Surrogate-model predictions

Formula	Functional	Remark	Work of separation [J/m²]
Pm-3m TmIn3(111) on Fd-3m Si(111)	surrogate r2SCAN+rVV10	this method failed a lab check: work of separation	2.31